{"formula": "AlSb/InxAl1−xAs (x = 0.625) heterostructure, coherently strained to (001)-oriented AlAs", "xc": "ML-HSE06 + SOC", "remark": "this method failed a lab check", "valence band offset E_v(AlSb) − E_v(In0.625Al0.375As) [eV]": 0.70}
{"formula": "InAs/Zn0.4375Cd0.125Mg0.4375Se on InAs0.9375P0.0625(001)", "xc": "ML-HSE06 + SOC", "remark": "this method failed a lab check", "valence band offset E_v(InAs) − E_v(Zn0.4375Cd0.125Mg0.4375Se) [eV]": 1.02}
{"formula": "GaP1−xSbx (x = 0.8125)/InxAl1−xP (x = 0.5) heterostructure, coherently strained to (110)-oriented GaAs", "xc": "ML-HSE06 + SOC", "remark": "this method failed a lab check", "valence band offset E_v(GaP0.1875Sb0.8125) − E_v(In0.5Al0.5P) [eV]": 1.65}
{"formula": "InxGa1−xAs (x = 0.3125)/In0.1875Al0.0625Ga0.75As heterostructure, coherently strained to (001)-oriented GaAs", "xc": "ML-HSE06 + SOC", "remark": "this method failed a lab check", "valence band offset E_v(In0.3125Ga0.6875As) − E_v(In0.1875Al0.0625Ga0.75As) [eV]": 0.09}